compound	space group	case	theory	remark	result
Tb3Hf4Ti3V9N22	R-3	-	ML-HSE	4f levels left out	estimated electronic band gap 0.80 eV
Tl solute in Au at 700 K	-	-	ML-r²SCAN	-	free energy of grain boundary segregation -0.37 eV
Ca1 In2 O6 Sn1	R3	-	ML-r²SCAN	-	static relative permittivity 11.4
C3H6N14O2	P-1	N migration by the vacancy mechanism, charge: 3, path: the easiest	ML-HSE06 on a learned potential's paths	-	diffusion energy barrier 1.04 eV